Ag₄FeZn₂SrBa₂ in #64 / ML-DFT-r2SCAN / minimum unscreened ħω_p over polarizations: 2.00 eV
Pt₃RuSc₂Ge₄ in #115 / ML-DFT-r2SCAN / minimum unscreened ħω_p over polarizations: 2.99 eV
Co₂CaN₂ in #70 / ML-DFT-r2SCAN / minimum unscreened ħω_p over polarizations: 1.09 eV
Pd₃Au₄Sr₂Si in #115 / ML-DFT-r2SCAN / minimum unscreened ħω_p over polarizations: 3.03 eV
Sc3PdAuAl3 in P-6 / ML-DFT-r2SCAN / minimum unscreened ħω_p over polarizations: 2.72 eV
SrBaSi₄ in #166 / ML-DFT-r2SCAN / minimum unscreened ħω_p over polarizations: 2.05 eV
GaAl in #67 / ML-DFT-r2SCAN / minimum unscreened ħω_p over polarizations: 9.66 eV
Sr2NiRuO6 in P4/mbm / ML-DFT-r2SCAN / minimum unscreened ħω_p over polarizations: 1.38 eV
PdNiP in #129 / ML-DFT-r2SCAN / minimum unscreened ħω_p over polarizations: 4.48 eV
Pd₅SrP₃ in #63 / ML-DFT-r2SCAN / minimum unscreened ħω_p over polarizations: 2.15 eV
AuGa₈ in #156 / ML-DFT-r2SCAN / minimum unscreened ħω_p over polarizations: 6.99 eV
Zn₂AuIn₃ in #139 / ML-DFT-r2SCAN / minimum unscreened ħω_p over polarizations: 7.70 eV
Ni₈Co₁₀Ce₂₁La₉Ca₆ in #10 / ML-DFT-r2SCAN / minimum unscreened ħω_p over polarizations: 1.20 eV
SrNiCuZn in R3m / ML-DFT-r2SCAN / minimum unscreened ħω_p over polarizations: 2.98 eV
InPd₃O₆ in #65 / ML-DFT-r2SCAN / minimum unscreened ħω_p over polarizations: 1.25 eV
Au₂TiFe in #99 / ML-DFT-r2SCAN / minimum unscreened ħω_p over polarizations: 3.35 eV